The following values are all machine-learning estimates of the named functional's results, rather than calculations or measurements. Some random noise has been added.

The E_bind for neutral defects (energy released on pairing) obtained with ML-predicted hybrid DFT (HSE06) for a nearest-neighbor F_P–La_In pair in InP (indium phosphide) is about 1.55 eV.
At the ML-predicted hybrid DFT (HSE06) level, the association energy (positive means attraction) for neutral defects for the (H_P + Hf_i) complex in indium monophosphide (InP) is about 2.0 eV.
ML-predicted hybrid DFT (HSE06) puts the association energy (isolated defects minus complex) for neutral pair from neutral constituents for a Cr interstitial neighboring a F interstitial in rutile GeO2 (#136) at 4.26 eV.
ML-predicted hybrid DFT (HSE06) puts the binding energy for neutral defects (positive if bound) for the Y-W pair (Y(Zr)–W(i)) in HfO4Zr (Pc, ordered alloy) at about 5.2 eV.
